Estimates for ideal, clean interfaces

According to estimated r2SCAN+rVV10, a P21/m ZrTe3(001)/P-3m1 HfTe2(0001) stack has a work of separation of 0.27 J m⁻².